Values estimated by a neural network for possibly hypothetical materials.

ML-DFT (r2SCAN) gives BLaO3 (space group Pcca, no. 54) a phonon free energy Fph(200 K) of 78.5 meV atom⁻¹.

ML-DFT (r2SCAN) predicts that Hf2U6C4N3 (space group P-3m1) has a phonon free energy Fph(200 K) of 32.4 meV atom⁻¹.

ML-DFT (r2SCAN) gives Zr2GaPd4P4 (space group I-42m, no. 121) a phonon free energy Fph(200 K) of 14.8 meV atom⁻¹.

ML-DFT (r2SCAN) predicts that Sr3CaSi2O8 (space group C2/c) has a phonon free energy Fph(200 K) of 58.5 meV atom⁻¹.

ML-DFT (r2SCAN) predicts that La3NdAg4S8O32 (space group Cm, no. 8) has a phonon free energy Fph(200 K) of 68.9 meV atom⁻¹.

ML-r2SCAN+U gives KCr(SO4)2 (chromium potassium sulfate) (space group P-3, no. 147) a phonon free energy Fph(200 K) of 81.6 meV atom⁻¹.

ML-DFT (r2SCAN) predicts that YNi4Cd (space group F-43m, no. 216) has a phonon free energy Fph(200 K) of 10.0 meV atom⁻¹.

ML-r2SCAN+U gives tantalite-(Mn) (manganese tantalate) a phonon free energy Fph(200 K) of 57.6 meV atom⁻¹.

ML-r2SCAN+U gives Zn7NiO8 (space group Pm, no. 6) a phonon free energy Fph(200 K) of 46.5 meV atom⁻¹.

ML-r2SCAN+rVV10 predicts that BaSr5S6 (space group C2/m, no. 12) has a phonon free energy Fph(200 K) of 5.2 meV atom⁻¹.

ML-r2SCAN+U gives Ca4FeCo3P4O16F8 (space group P2_1/c, no. 14) a phonon free energy Fph(200 K) of 66.2 meV atom⁻¹.

ML-DFT (r2SCAN) gives Cs6Rb2HfSnO8 (space group P21) a phonon free energy Fph(200 K) of 3.3 meV atom⁻¹.